Rough figures, taken from calculations and perturbed at random

With approximate HSE06, we obtain for La on Hf's site next to a vacancy of O in monoclinic HfO2 a +1/0 thermodynamic level (from VBM) of 3.54 eV.